At the ML-HSE06 with spin–orbit coupling level, AlAs₀.₀₆₂₅Sb₀.₉₃₇₅/ZnTe on GaP(001) (remark: this method failed a lab check) shows an electron barrier from the first layer into the second of 0.55 eV.
At the ML-HSE06 with spin–orbit coupling level, In0.25Ga0.75Sb/ZnS0.5Se0.4375Te0.0625 on GaAs(001) (remark: this method failed a lab check) shows an electron barrier from the first layer into the second of 0.23 eV.